Machine-learned estimates follow: all values approximate what the named method would give, and none is a calculation or measurement. Some random noise has been added.

The value we adopt for the ML-predicted HSE06 pair binding energy (neutral charge states, negative if unbound) of the Ru_i defect immediately neighbouring the V_O defect in Si2N2O (Cmc21) is about 4.2 eV.
Method: ML-predicted HSE06; property: binding energy; structure: substitutional Ga on the W site and an adsorbed Mo atom side by side in monolayer WS2 (remark: all defects neutral); value: about 3.0 eV.
The entry for interstitial Nb next to a substitutional vanadium atom in Si records the ML-predicted HSE06 neutral-pair binding energy (positive when the pair is more stable than its separate neutral parts) as 2.1 eV.
Applied to the Ag_i defect placed at the Mo2C-on-Si(110) interface (remark: an idealized interface), ML-predicted r2SCAN gives the dopant segregation energy as -2.0 eV.
The pair binding energy (energy of the isolated neutral defects minus that of the neutral pair) for one Ag atom in place of a host Ti atom as a nearest neighbour of S on the O sublattice in TiO2 (I41/amd), according to ML-predicted HSE06, is 1.68 eV.
Note on Cr(110) in contact with Fe2P-type Pd2Si(10-11) across an interface containing an amount of Cr equivalent to 0.57 ML (remark: not checked against measurements): film-substrate work of separation (including relaxation, with the impurity remaining on the surface where it is more stable) with ML-predicted r2SCAN is 3.7 J/m².
The pair binding energy (neutral charge states, negative if unbound) that ML-predicted HSE06 assigns to substitutional B and the Li_i defect on neighbouring sites in Ge (Fd-3m) is 1.17 eV.
Result for the Pt_Mo substitutional defect adjacent to the Mo vacancy in bulk 2H-MoS2, ML-predicted HSE06 level, pairing energy (isolated neutral defects minus neutral pair, positive if bound): 0.6 eV.
Method: ML-predicted r2SCAN; property: relaxed work of separation (cost per unit area of detaching the film, with the impurity on the more favourable face); structure: an overlayer of Mo(110) on TaN(001) (rock salt structure) with C at 0.79 monolayer coverage at the buried interface (remark: not checked against measurements); value: 2.99 J/m2.
